Estimates, from a fitted model

Columns: ML-estimated elastic stiffness constant C12 [GPa]; ML-estimated bulk modulus [GPa]
KCl$_{0.22}$Br$_{0.78}$ [Fm$\bar{3}$m] | 6.5 16.0
Ba$_{2}$O | 11.8 15.9
Gd$_{3}$Co$_{29}$Ga$_{4}$B$_{10}$ | 125 200
ordered K$_{1.5}$Na$_{0.5}$O | 15.0 35.1
LaAl$_{0.85}$Y$_{0.15}$O$_{3}$ | 130 182
Fe$_{2}$RhPb | 122 137
HfMgO3 | 123 172
SrHgF$_{4}$ | 57 76